Estimates, from a fitted model

For each compound: ML-estimated enthalpy of formation [eV/atom]; ML-estimated room-temperature thermal conductivity [W/m·K]; ML-estimated volume per atom [Å³]; ML-estimated rigidity [GPa]; ML-estimated Young's modulus [GPa]
ScBi2: -0.53, 17.6, 26.7, 24.7, 67
NbSi: -0.64, 28.8, 15.33, 114, 300
Ho3Tl3S8Pb2: -1.35, 0.90, 25.8, 25.5, 64
Zn3Ag4: -0.07, 107, 15.89, 26.7, 76
Na5BeCo3F16: -2.69, 1.77, 12.55, 19.1, 47
K2Gd: 0.13, 11.8, 57.3, 2.83, 7.0
ZnO3: -0.66, 3.14, 11.35, 34.0, 90
NiPb: -0.04, 38.8, 18.41, 37.3, 100
InOCl (P21/c): -1.70, 5.9, 19.08, 22.5, 57
Ge4P3: -0.09, 5.6, 20.0, 40.7, 100
Ba10TiMn2AlN12: -1.00, 1.39, 20.1, 28.8, 74
HoPd2Br7: -1.11, 0.98, 29.8, 7.3, 19
Eu0.79Ba0.21O: -3.13, 1.86, 17.78, 51, 130
SrY2CuO5: -3.08, 2.77, 13.20, 67, 170
GaSe3: -0.48, 1.57, 25.7, 14.6, 37
Dy0.01Er2.99NiSi3: -0.86, 4.11, 19.24, 65, 160
Al0.5Cr3Ga1.5H15.5O19.75: -1.37, 1.97, 9.85, 16.2, 41
Sr3Ge4: -0.59, 4.69, 27.5, 27.4, 66
Mg(NH3)2Cl2: -0.87, 2.49, 11.56, 13.9, 35
Pt3Ge: -0.40, 1.50, 14.82, 59, 160
Ba3In2N4: -0.57, 2.18, 20.1, 34.8, 90
Ba4Ni6Sn5: -0.46, 10.1, 24.6, 23.6, 62
ScHO (R-3m, rhombohedral): -2.47, 8.9, 10.25, 74, 190
AlOF: -3.73, 25.0, 9.65, 108, 260
ZrZn2O4 (Fd-3m, cubic): -2.65, 3.86, 11.69, 64, 170
CIO2: -0.78, 2.70, 20.1, 7.3, 18
NaSi2: -0.05, 6.7, 21.4, 20.3, 50
Y21K6Te34F (C2/m, monoclinic): -1.65, 1.17, 34.0, 17.9, 45
BiCrS3: -0.62, 1.03, 20.4, 33.2, 79
LiSn2: -0.25, 25.0, 23.5, 16.3, 42
CdAgCl3: -1.06, 0.58, 23.4, 9.3, 25
Tb3In5Se12 (P2_1/m, monoclinic): -1.19, 0.90, 25.7, 22.6, 58